# Values estimated by a neural network for known or invented materials (not calculations)

With ML-r²SCAN+rVV10, we obtain for the PbS(111) (Fm-3m)/MgS(100) (Fm-3m) interface, lattice match 2 (remark: this method failed a lab check) an interfacial work of separation of 0.23 J m⁻².
Calculations on P63mc GaN(10-10) on Pnnm RuAs2(101) with ML-r²SCAN+rVV10 (remark: this method failed a lab check) yield an interfacial work of separation of 1.85 J m⁻².
Calculations on the NiSb2(010) (Pnnm)/SrIn2P2(0001) (P6_3/mmc) interface with ML-r²SCAN+rVV10 (remark: this method failed a lab check) yield an interfacial work of separation of 1.49 J m⁻².
Calculations on the SrSn(010) (Cmcm)/TiO2(112) (I4_1/amd) interface with ML-r²SCAN+rVV10 (remark: this method failed a lab check) yield an interfacial work of separation of 1.08 J m⁻².